Neural-network predictions for possibly hypothetical materials

Q: What does ML-r²SCAN give for KC3O5N4H [P21/c]?
A: The high-frequency dielectric constant is 2.87.

Task: estimate the ML-HSE result for Li4LaAlO5 [P-1].
Answer: high-frequency dielectric constant 3.15